Estimated by a model fitted to DFT

{"formula": "hafnon, HfSiO4", "case": "Be substituting for Hf and a single In atom replacing Si side by side", "xc": "estimated HSE06", "remark": "shallow levels aren't counted", "+2/+1 charge-state transition energy above the VBM [eV]": 0.06}
{"formula": "4H-SiC", "sg": "P63mc", "case": "P on Si's site next to Se on C's site", "xc": "ML-HSE06", "remark": "shallow levels aren't counted", "position of the +3/+2 level above the VBM [eV]": 1.34}
{"formula": "baddeleyite-type HfO2", "case": "Cu_i-O_i pair", "xc": "surrogate HSE06", "remark": "shallow levels aren't counted", "-1/-3 ionization level above the VBM [eV]": 5.25}
{"formula": "α-quartz SiO2", "case": "complex of niobium replacing a silicon atom and selenium replacing an oxygen atom", "xc": "ML-HSE06", "remark": "shallow levels aren't counted", "ε(+3/+2) referenced to the valence band edge [eV]": 0.44}